compound; method; valence-band edge of AgLaOS above that of TiO₂ [eV]
film of tetragonal AgLaOS (102) on TiO₂ (101) [I4₁/amd], fit 2; ML-r²SCAN+rVV10 with HSE06 band edges; 2.41